Estimated by a model fitted to DFT

ML-estimated r2SCAN+rVV10 run on tetragonal pentamolybdenum trisilicide (100) on top of tetragonal potassium tetrafluoroaluminate (001) (remark: this method failed a lab check: work of separation) finished: work of separation = 0.61 J/m²
ML-estimated r2SCAN+rVV10 run on α-Po (100) on top of tetragonal InPS4 (100) (remark: this method failed a lab check: work of separation) finished: work of separation = 0.25 J/m²